* monoclinic Sr₂Ni(AlO₃)₂ [C2/m, No. 12]: ML-r2SCAN+U C66 69.7 GPa
* In3YPt4 [P4/mmm]: ML-r²SCAN C66 45.4 GPa
* tetragonal CaCuTeF [P4/nmm, No. 129]: ML-r²SCAN C66 18.1 GPa
* orthorhombic Li₃POSe₃ [Cmc2₁, No. 36]: ML-r²SCAN C66 12.4 GPa
* triclinic BaCa₁₂V₂Bi₁₂O₃₉ [P1, No. 1]: ML-r2SCAN+U C66 35.7 GPa
* orthorhombic Sr₂ScAlS₅ [Cmc2₁, No. 36]: ML-r²SCAN C66 34.2 GPa
* tetragonal FeGa₅ [I4/mcm, No. 140]: ML-r²SCAN C66 41.6 GPa
* triclinic BaAu₃ [P1̄, No. 2]: ML-r²SCAN C66 21.5 GPa
* MnAl2Po4 [I-4]: ML-r2SCAN+rVV10 C66 19.1 GPa
* monoclinic In₅SiTe₅ [C2/m, No. 12]: ML-r2SCAN+rVV10 C66 16.9 GPa
* orthorhombic Sc₅Y [Cmmm, No. 65]: ML-r²SCAN C66 33.1 GPa
* orthorhombic Y₃AsSe₂ [Immm, No. 71]: ML-r²SCAN C66 28.6 GPa
* triclinic C₄H₄ClRbN₂S [P1̄, No. 2]: ML-r2SCAN+rVV10 C66 6.1 GPa
* orthorhombic LaZr₃Te₄ [Cmmm, No. 65]: ML-r2SCAN+rVV10 C66 22.4 GPa
* orthorhombic Ca₂BaS₃ [Fdd2, No. 43]: ML-r²SCAN C66 28.4 GPa
* Na11Sn4As3P6 [P1]: ML-r²SCAN C66 16.7 GPa